Estimates, from a fitted model

For each compound: ML-estimated band gap [eV]; ML-estimated dielectric constant; ML-estimated polycrystalline Young's modulus [GPa]
S8Sn5: 1.09 19.3 45
In3Ag0.9Cu0.1S5: 1.59 13.0 54
F: 6.13 2.82 9
Ga1.92Sc0.08O3: 5.06 12.1 220
Sm2Al2Ag2Te7: 1.15 15.4 46
CuInSe1.88Te0.12: 0.97 12.3 58
K0.97Zn0.03Y2CuS4: 2.09 12.1 79
Na3Pr2MoClO7: 3.38 10.5 75
RbGa4P3O12: 5.47 7.0 69
CsRb0.08Cd4In4.92Te12: 1.42 11.5 31
Ba0.9Sr0.1H2: 3.51 10.6 44
Pr(CuTe)3: 0.51 17.4 65
Nd0.08GdFe2Bi0.92O6: 1.98 43.3 170
NdCr0.98Al0.02O3: 3.14 20.7 250
C0.08N0.92: 5.79 3.48 11
InCd2AgS4: 1.87 8.7 45
P0.6N0.4: 1.76 10.7 110
Zn2LuAsO6: 4.24 11.5 140
Mg4P6ON12: 5.34 8.0 210
Ag6CdTe4: 0.62 16.9 36
Rb4CaBr5.7H0.3 (R-3c): 6.29 5.7 20
Sr3Ga4O9: 4.60 10.4 110
Sb2Se1.86S1.14: 1.30 87 37
Mg0.38Ca0.62SiAs2: 1.56 16.5 69
Zn0.06Cd2.94Te2S (Cc): 1.55 10.2 43
Rb2La2Ta2Se9: 1.61 19.3 31
Rb2Nd2Ti3O10: 3.39 51 160
Fe4Te3S4: 0.62 24.1 180
CdHg3(SCl2)2: 2.68 12.7 28
Zn1.96Co0.04Fe3RhO8: 1.63 14.3 170
SrIn2Ge4Rh4: 0.42 28.1 150
Ba4Ru3O10: 0.28 40.6 120